compound; symmetry; case; theory; remark; result
Rb8P2Pb5Se14; P21/c; -; ML-r²SCAN+rVV10; -; mh* 4 m_0
Na6OTe2; P-3m1; -; ML-r²SCAN+rVV10; -; mh* 1.6 m_0
Cr in the Ag matrix (T = 800 K); -; -; ML-r2SCAN meta-GGA; -; free energy change per solute atom on segregation from the bulk to grain boundaries 0.0 eV
cubic ZnAlSc3; #221; Al–Sc antisite pair, charge: 0; ML-r2SCAN meta-GGA; -; defect formation energy E_form of a closely spaced antisite pair 1.5 eV
orthorhombic BiTeO3I; #62; -; ML-r2SCAN meta-GGA; -; electronic contribution to the dielectric constant 5.2
Yb3Au2In3; R3m; (0001) surface; ML-r²SCAN+rVV10; -; specific surface energy 1.1 J/m^2
rhombohedral LaCa3Sb3; #148; -; ML-r²SCAN+rVV10; -; conduction-band effective mass 1.0 m_0
rhombohedral NpIn2O; #166; -; ML-r²SCAN+rVV10; -; predicted Eg 0.0 eV
tetragonal VMn2O6; #136; -; ML-r²SCAN+U; -; predicted Eg 0.3 eV
tetragonal ScZn2LiS4; #102; -; ML-r²SCAN+rVV10; -; conduction-band effective mass 0.8 m_0
amorphous La53Ga32Nb15 oxide; -; -; ML-r²SCAN+rVV10; a learned potential made the glass; E 83 GPa
tetragonal PtPd4Sr2Sb3; #115; -; ML-r2SCAN meta-GGA; -; plasma frequency ωp 4.1 eV
rhombohedral VCa5P4; #166; P antisite on the vanadium site (P_V); ML-DD-RSH-CAM; further charges may be stable; (1+/0) donor level above the valence band 0.9 eV
a-Si0.7Mg0.3O1.344N0.237; -; -; ML-r²SCAN+rVV10; a learned potential made the glass; density 2.7 g/cm³
Cl in the Au matrix (T = 850 K); -; -; ML-r2SCAN meta-GGA; -; free energy change per solute atom on segregation from the bulk to grain boundaries -0.5 eV
In0.25Ga0.75As0.25Sb0.75/AlSb on In0.25Ga0.75As(001); -; -; ML-HSE06 + SOC; this method failed a lab check; CBO (AlSb relative to In0.25Ga0.75As0.25Sb0.75) 0.0 eV
trigonal Bi2Mg2Ca; #164; substitutional C on the Bi site (C_Bi); ML-HSE06 hybrid DFT; further charges may be stable; (0/1-) acceptor level above the valence band 0.0 eV
AlxGa1−xSb (x = 0.4375)/GaAs1−xSbx (x = 0.9375) on InAs(001); -; -; ML-HSE06 + SOC; this method failed a lab check; VBO (Al0.4375Ga0.5625Sb relative to GaAs0.0625Sb0.9375) -0.2 eV
a-Nb0.8Ba0.2O2.2–WSe2 monolayer interface; -; -; ML-r²SCAN with hybrid band edges; "a learned potential made the glass; this method failed a lab check"; conduction band offset (Nb0.8Ba0.2O2.2 relative to WSe2) 0.2 eV
orthorhombic Cd2SrRb2S4; #19; (110) facet, from the bulk band edges; ML-r2SCAN meta-GGA; -; ionization potential (IP) 4.6 eV
Ta(110) on SrO(001) (rock salt structure); -; -; ML-r²SCAN+rVV10 with HSE06 band edges; -; φBn 0.6 eV
a-Si29S27Ge11Te20Se13; -; -; ML-r²SCAN+D3; a learned potential made the glass; E_form -0.3 eV/atom
amorphous Sb12S4Se84; -; -; ML-r²SCAN+D3; a learned potential made the glass; E_form 0.0 eV/atom
C14H14N8NiO2; P21/c; -; ML-r²SCAN+rVV10; -; E_form -0.1 eV/atom